Formula & Symmetry & Functional & E$_{ad}$ of N using RPBE [eV] \\
\hline
Y$_5$Zn$_2$Sb(001) slab & I4/mcm & ML-RPBE & -2.58 \\